Pb₂Ag₂Sr (I4/mmm), Ag_Pb–Pb_Ag double antisite, charge: 0
functional: ML-DFT (r2SCAN)
defect formation energy E_form of a closely spaced antisite pair: 0.5 eV

Co₃P₄O₆F₆ (C2/m)
functional: ML-hybrid DFT (HSE06)
high-frequency dielectric constant ε_∞: 2.5

InBiBa₂S₅ (Cmc2₁), Br_S center
functional: ML-r²SCAN+rVV10 with HSE06 band edges
remark: further charges may be stable
(+/0) thermodynamic transition level above the valence band edge: 2.2 eV

film of cubic trivanadium silicide (110) on tetragonal magnesium germanium phosphide (110)
functional: ML-r²SCAN+rVV10 with HSE06 band edges
remark: this method failed a lab check
Φ_Bn: 0.9 eV

Pm-3m Ca3SnO(100) on P4/nmm BaHfN2(001), fit 2
functional: ML-r²SCAN+rVV10 with HSE06 band edges
valence-band edge of Ca₃SnO above that of BaHfN₂: 2.2 eV

InBa₂GeSe₅ (Cmc2₁)
functional: ML-r²SCAN+rVV10
estimated VBM–CBM gap: 0.0 eV

a-Nd₀.₅P₀.₅O₁.₂₂N₀.₅₂/gallium nitride
functional: ML-r²SCAN with hybrid band edges
remark: a learned potential made the glass; this method failed a lab check; 4f levels left out
electron tunneling barrier: 2.6 eV

rhombohedral NbNaO₃ (R3c), (112̄0) slab, from the bulk band edges
functional: ML-DFT (r2SCAN)
E_vac − E_VBM: 7.6 eV

RbCeHgO3 (Pmmn), (103) surface
functional: ML-RPBE
RPBE adsorption energy of H: -0.4 eV

Mg₂GeV₂O₉ (R3c), (112̄0) slab
functional: ML-DFT (r2SCAN)
E_vac − E_VBM: 7.9 eV

CrGd₆O₁₂ (R3̄)
functional: ML-DFT (r2SCAN)
shear modulus: 58 GPa

ZrSc₁₀O₂N₁₀ (C2/m), (100) slab
functional: ML-DFT (r2SCAN)
surface formation energy: 1.2 J/m^2

CuFe2(PO4)2(OH)2 (P-1)
functional: ML-r²SCAN+U
remark: without LO-TO splitting
ω_max(Γ): 3639 1/cm

In₄Ag₅ (P1̄), (110) slab
functional: ML-DFT (r2SCAN)
vacuum work function: 4.2 eV

SnPb₂In₈ (C2/m)
functional: ML-DFT (r2SCAN)
estimated VBM–CBM gap: 0.0 eV

interface between lutetium monosilicide and aluminum phosphide (001)
functional: ML-r²SCAN with HSE06 band edges
remark: this method failed a lab check
Φ_Bn: 0.4 eV

Rb₂Si₂O₅ (Ccc2)
functional: ML-DFT (r2SCAN)
high-frequency dielectric constant ε_∞: 2.3

NiIBr (P63mc)
functional: ML-r²SCAN+U+rVV10
hole effective mass: 1.4 m₀

SnFe₂Te₄ bilayer
functional: ML-r²SCAN+rVV10
remark: this method failed a lab check
work of separation: 0.36 J/m^2

Be₈Ni₄Sc (I4/mmm)
functional: ML-DFT (r2SCAN)
plasma frequency: 4.6 eV

PdGa₄Cu₃Ca₂ (Imm2)
functional: ML-DFT (r2SCAN)
bulk modulus B_0: 80 GPa

a-Y-Pb-O (cation ratio Y:Pb = 86:14)
functional: ML-r²SCAN with HSE06's shift
remark: a learned potential made the glass; this method failed a lab check
estimated band gap energy by the Tauc method: 3.6 eV

Au₂PdIr₃BiIn₉ (P4₂/nnm), (111) slab
functional: ML-DFT (r2SCAN)
vacuum work function: 4.2 eV

film of cubic LuRh₂ (100) on monoclinic BaO₂H₂ (001)
functional: ML-r²SCAN+rVV10 with HSE06 band edges
remark: this method failed a lab check
Φ_Bn: 1.7 eV